# Output of a DFT surrogate for real and hypothetical materials (not simulated directly)

compound	theory	remark	result
W3Sc on amorphous HfO2 with 7 O/nm² between them	ML-r²SCAN	a learned potential made the glass	ideal work of separation with unrelaxed surfaces 3.51 J m⁻²
a-La<sub>0.58</sub>Al<sub>0.28</sub>Ge<sub>0.14</sub>O<sub>1.57</sub>	ML-r2SCAN+rVV10	a learned potential made the glass	density (d) 5.35 g/cc